interface of GaP with GaSb, pseudomorphic on AlAs0.125P0.875(001)
functional: ML-HSE06 with spin–orbit coupling
remark: this method failed a lab check
electron barrier from GaP into GaSb: -0.22 eV

interface of In0.8125Al0.1875As0.75Sb0.25 with In0.4375Al0.25Ga0.3125As0.4375Sb0.5625, pseudomorphic on InP(001)
functional: ML-HSE06 with spin–orbit coupling
remark: this method failed a lab check
electron barrier from In0.8125Al0.1875As0.75Sb0.25 into In0.4375Al0.25Ga0.3125As0.4375Sb0.5625: 0.44 eV

interface of ZnTe with Cd0.125Mg0.875S0.4375Te0.5625, pseudomorphic on InAs(001)
functional: ML-HSE06 with spin–orbit coupling
remark: this method failed a lab check
electron barrier from ZnTe into Cd0.125Mg0.875S0.4375Te0.5625: -0.20 eV

AlAs0.5P0.5/Al0.0625Ga0.9375As0.1875Sb0.8125 on AlAs0.5P0.5(001)
functional: ML-HSE06 with spin–orbit coupling
remark: this method failed a lab check
electron barrier from AlAs0.5P0.5 into Al0.0625Ga0.9375As0.1875Sb0.8125: 0.21 eV

interface of In0.125Al0.5Ga0.375As0.25Sb0.75 with Al0.6875Ga0.3125As0.25Sb0.75, pseudomorphic on AlSb(110)
functional: ML-HSE06 with spin–orbit coupling
remark: this method failed a lab check
electron barrier from In0.125Al0.5Ga0.375As0.25Sb0.75 into Al0.6875Ga0.3125As0.25Sb0.75: 0.22 eV

interface of Al0.375Ga0.625As0.1875Sb0.8125 with In0.6875Al0.25Ga0.0625P0.375Sb0.625, pseudomorphic on Zn0.5Cd0.5Se(001)
functional: ML-HSE06 with spin–orbit coupling
remark: this method failed a lab check
electron barrier from Al0.375Ga0.625As0.1875Sb0.8125 into In0.6875Al0.25Ga0.0625P0.375Sb0.625: -0.34 eV

interface of In0.75Al0.25As0.3125P0.125Sb0.5625 with MgTe, pseudomorphic on CdTe(001)
functional: ML-HSE06 with spin–orbit coupling
remark: this method failed a lab check
electron barrier from In0.75Al0.25As0.3125P0.125Sb0.5625 into MgTe: 1.41 eV

interface of In0.0625Al0.9375As0.3125Sb0.6875 with AlGaSb (87.5% Al), pseudomorphic on InAs(001)
functional: ML-HSE06 with spin–orbit coupling
remark: this method failed a lab check
electron barrier from In0.0625Al0.9375As0.3125Sb0.6875 into Al0.875Ga0.125Sb: 0.13 eV

interface of HgZnTe (43.75% Hg) with CdTe, pseudomorphic on GaSb(001)
functional: ML-HSE06 with spin–orbit coupling
remark: this method failed a lab check
electron barrier from Hg0.4375Zn0.5625Te into CdTe: 0.25 eV

interface of ZnCdTe (6.25% Zn) with InAlSb (81.25% In), pseudomorphic on GaAs0.375Sb0.625(001)
functional: ML-HSE06 with spin–orbit coupling
remark: this method failed a lab check
electron barrier from Zn0.0625Cd0.9375Te into In0.8125Al0.1875Sb: -0.08 eV

interface of In0.375Ga0.625As0.8125P0.1875 with Ge, pseudomorphic on In0.5Al0.5As0.75Sb0.25(001)
functional: ML-HSE06 with spin–orbit coupling
remark: this method failed a lab check
electron barrier from In0.375Ga0.625As0.8125P0.1875 into Ge: -0.02 eV

interface of AlGaAs (12.5% Al) with AlAs, pseudomorphic on Si(110)
functional: ML-HSE06 with spin–orbit coupling
remark: this method failed a lab check
electron barrier from Al0.125Ga0.875As into AlAs: -0.33 eV

interface of InGaAs (43.75% In) with SiGe (34.375% Ge), pseudomorphic on Si(110)
functional: ML-HSE06 with spin–orbit coupling
remark: this method failed a lab check
electron barrier from In0.4375Ga0.5625As into Si0.65625Ge0.34375: 0.15 eV

interface of InAs with Hg0.3125Cd0.25Mg0.4375S0.75Se0.25, pseudomorphic on GaAs(001)
functional: ML-HSE06 with spin–orbit coupling
remark: this method failed a lab check
electron barrier from InAs into Hg0.3125Cd0.25Mg0.4375S0.75Se0.25: 0.17 eV

Si/Si0.78125Ge0.21875 on Si0.5Ge0.5(110)
functional: ML-HSE06 with spin–orbit coupling
remark: this method failed a lab check
electron barrier from Si into Si0.78125Ge0.21875: 0.12 eV

interface of GaAsP (87.5% P) with InGaP (62.5% In), pseudomorphic on Si(001)
functional: ML-HSE06 with spin–orbit coupling
remark: this method failed a lab check
electron barrier from GaAs0.125P0.875 into In0.625Ga0.375P: -0.13 eV

interface of In0.375Ga0.625As0.875P0.125 with GaAs, pseudomorphic on Si0.875Ge0.125(001)
functional: ML-HSE06 with spin–orbit coupling
remark: this method failed a lab check
electron barrier from In0.375Ga0.625As0.875P0.125 into GaAs: 0.28 eV

interface of InGaAs (12.5% In) with Al0.375Ga0.625As0.6875P0.3125, pseudomorphic on GaAs(001)
functional: ML-HSE06 with spin–orbit coupling
remark: this method failed a lab check
electron barrier from In0.125Ga0.875As into Al0.375Ga0.625As0.6875P0.3125: 0.43 eV

interface of GaAsP (31.25% P) with AlGaAs (6.25% Al), pseudomorphic on GaAs(110)
functional: ML-HSE06 with spin–orbit coupling
remark: this method failed a lab check
electron barrier from GaAs0.6875P0.3125 into Al0.0625Ga0.9375As: -0.07 eV

interface of Si with InGaAs (62.5% In), pseudomorphic on GaAs(001)
functional: ML-HSE06 with spin–orbit coupling
remark: this method failed a lab check
electron barrier from Si into In0.625Ga0.375As: 0.12 eV

interface of ZnMgSe (68.75% Zn) with InGaAs (6.25% In), pseudomorphic on GaAs(001)
functional: ML-HSE06 with spin–orbit coupling
remark: this method failed a lab check
electron barrier from Zn0.6875Mg0.3125Se into In0.0625Ga0.9375As: -0.24 eV

interface of GaAsSb (12.5% Sb) with AlAsSb (87.5% Sb), pseudomorphic on In0.25Al0.75As(001)
functional: ML-HSE06 with spin–orbit coupling
remark: this method failed a lab check
electron barrier from GaAs0.875Sb0.125 into AlAs0.125Sb0.875: 0.38 eV

interface of In0.125Al0.4375Ga0.4375P with GaAsP (56.25% P), pseudomorphic on GaAs0.125P0.875(110)
functional: ML-HSE06 with spin–orbit coupling
remark: this method failed a lab check
electron barrier from In0.125Al0.4375Ga0.4375P into GaAs0.4375P0.5625: 0.28 eV

interface of InGaP (50% In) with GaSb, pseudomorphic on InAs(001)
functional: ML-HSE06 with spin–orbit coupling
remark: this method failed a lab check
electron barrier from In0.5Ga0.5P into GaSb: 0.48 eV

interface of In0.25Al0.5625Ga0.1875As with ZnSeTe (62.5% Te), pseudomorphic on GaAs(001)
functional: ML-HSE06 with spin–orbit coupling
remark: this method failed a lab check
electron barrier from In0.25Al0.5625Ga0.1875As into ZnSe0.375Te0.625: 0.19 eV

interface of HgZnS (50% Hg) with ZnSeTe (6.25% Te), pseudomorphic on GaAs(110)
functional: ML-HSE06 with spin–orbit coupling
remark: this method failed a lab check
electron barrier from Hg0.5Zn0.5S into ZnSe0.9375Te0.0625: 1.00 eV

In0.5Ga0.5As0.9375Sb0.0625/In0.4375Al0.5625As on InP(001)
functional: ML-HSE06 with spin–orbit coupling
remark: this method failed a lab check
electron barrier from In0.5Ga0.5As0.9375Sb0.0625 into In0.4375Al0.5625As: 0.60 eV

interface of ZnCdS (6.25% Zn) with Zn0.4375Cd0.5625S0.6875Te0.3125, pseudomorphic on InP(001)
functional: ML-HSE06 with spin–orbit coupling
remark: this method failed a lab check
electron barrier from Zn0.0625Cd0.9375S into Zn0.4375Cd0.5625S0.6875Te0.3125: 0.29 eV

interface of SiGe (50% Ge) with Ge, pseudomorphic on Si0.25Ge0.75(001)
functional: ML-HSE06 with spin–orbit coupling
remark: this method failed a lab check
electron barrier from Si0.5Ge0.5 into Ge: 0.29 eV

interface of In0.1875Ga0.8125As0.375Sb0.625 with InGaP (87.5% In), pseudomorphic on GaSb(001)
functional: ML-HSE06 with spin–orbit coupling
remark: this method failed a lab check
electron barrier from In0.1875Ga0.8125As0.375Sb0.625 into In0.875Ga0.125P: 0.00 eV

GaAs/In0.875Al0.125As0.3125P0.6875 on Al0.3125Ga0.6875As(001)
functional: ML-HSE06 with spin–orbit coupling
remark: this method failed a lab check
electron barrier from GaAs into In0.875Al0.125As0.3125P0.6875: -0.12 eV

Si0.0625Ge0.9375/Si0.84375Ge0.15625 on Ge(001)
functional: ML-HSE06 with spin–orbit coupling
remark: this method failed a lab check
electron barrier from Si0.0625Ge0.9375 into Si0.84375Ge0.15625: -0.67 eV